amorphous As22Zn78 by ML-r2SCAN with HSE06's shift (remark: a learned potential made the glass; this method failed a lab check) -> predicted Tauc optical gap 1.51 eV
amorphous AlSiGaOx (Al:Si:Ga = 48:42:10) by ML-r2SCAN with HSE06's shift (remark: a learned potential made the glass; this method failed a lab check) -> predicted Tauc optical gap 5.49 eV
amorphous La60Ba21Pb19 oxide by ML-r2SCAN with HSE06's shift (remark: a learned potential made the glass; this method failed a lab check) -> predicted Tauc optical gap 3.12 eV
amorphous Ti–P–Se (64 at.% Ti, 8 at.% P and 28 at.% Se) by ML-r2SCAN with HSE06's shift (remark: a learned potential made the glass; this method failed a lab check) -> predicted Tauc optical gap 2.90 eV
amorphous Sn-Ca-O-N (cation ratio Sn:Ca = 90:10, N/(N+O) = 0.23) by ML-r2SCAN with HSE06's shift (remark: a learned potential made the glass; this method failed a lab check) -> predicted Tauc optical gap 2.16 eV
amorphous Ag–Se (7 at.% Ag and 93 at.% Se) by ML-r2SCAN with HSE06's shift (remark: a learned potential made the glass; this method failed a lab check) -> predicted Tauc optical gap 1.06 eV
amorphous Si-Ta-O-N (cation ratio Si:Ta = 57:43, N/(N+O) = 0.44) by ML-r2SCAN with HSE06's shift (remark: a learned potential made the glass; this method failed a lab check) -> predicted Tauc optical gap 3.54 eV
amorphous Si35B29Zn28Ca8 oxide by ML-r2SCAN with HSE06's shift (remark: a learned potential made the glass; this method failed a lab check) -> predicted Tauc optical gap 5.01 eV
amorphous AlGeSiBOx (Al:Ge:Si:B = 53:26:13:8) by ML-r2SCAN with HSE06's shift (remark: a learned potential made the glass; this method failed a lab check) -> predicted Tauc optical gap 4.97 eV
amorphous Te46Se54 by ML-r2SCAN with HSE06's shift (remark: a learned potential made the glass; this method failed a lab check) -> predicted Tauc optical gap 0.77 eV
amorphous Ca-B-W-O-N (cation ratio Ca:B:W = 63:32:5, N/(N+O) = 0.44) by ML-r2SCAN with HSE06's shift (remark: a learned potential made the glass; this method failed a lab check) -> predicted Tauc optical gap 3.83 eV
amorphous TeLaOx (Te:La = 76:24) by ML-r2SCAN with HSE06's shift (remark: a learned potential made the glass; this method failed a lab check) -> predicted Tauc optical gap 3.74 eV
amorphous Ga11Se54Te35 by ML-r2SCAN with HSE06's shift (remark: a learned potential made the glass; this method failed a lab check) -> predicted Tauc optical gap 0.80 eV
amorphous B48Mo26Si26 oxide by ML-r2SCAN with HSE06's shift (remark: a learned potential made the glass; this method failed a lab check) -> predicted Tauc optical gap 4.47 eV
amorphous ZnSiHfLuOx (Zn:Si:Hf:Lu = 43:26:17:14) by ML-r2SCAN with HSE06's shift (remark: a learned potential made the glass; this method failed a lab check) -> predicted Tauc optical gap 4.42 eV
amorphous Ni54Al46 oxynitride with 39% N by ML-r2SCAN with HSE06's shift (remark: a learned potential made the glass; this method failed a lab check) -> predicted Tauc optical gap 3.32 eV
amorphous NbLuOx (Nb:Lu = 71:29) by ML-r2SCAN with HSE06's shift (remark: a learned potential made the glass; this method failed a lab check) -> predicted Tauc optical gap 4.30 eV
amorphous Ti59N26Ca15 oxide by ML-r2SCAN with HSE06's shift (remark: a learned potential made the glass; this method failed a lab check) -> predicted Tauc optical gap 3.95 eV
amorphous AlYNbMgOx (Al:Y:Nb:Mg = 57:23:13:7) by ML-r2SCAN with HSE06's shift (remark: a learned potential made the glass; this method failed a lab check) -> predicted Tauc optical gap 4.64 eV
amorphous TaTiScOx (Ta:Ti:Sc = 47:34:19) by ML-r2SCAN with HSE06's shift (remark: a learned potential made the glass; this method failed a lab check) -> predicted Tauc optical gap 4.34 eV
amorphous HfTe (atomic ratio Hf:Te = 10:90) by ML-r2SCAN with HSE06's shift (remark: a learned potential made the glass; this method failed a lab check) -> predicted Tauc optical gap 0.64 eV
amorphous Ge–Si–Te–Se (33 at.% Ge, 2 at.% Si, 39 at.% Te and 26 at.% Se) by ML-r2SCAN with HSE06's shift (remark: a learned potential made the glass; this method failed a lab check) -> predicted Tauc optical gap 0.74 eV
amorphous Ti–Si–S (42 at.% Ti, 13 at.% Si and 45 at.% S) by ML-r2SCAN with HSE06's shift (remark: a learned potential made the glass; this method failed a lab check) -> predicted Tauc optical gap 2.42 eV
amorphous In–As–P (56 at.% In, 12 at.% As and 32 at.% P) by ML-r2SCAN with HSE06's shift (remark: a learned potential made the glass; this method failed a lab check) -> predicted Tauc optical gap 0.84 eV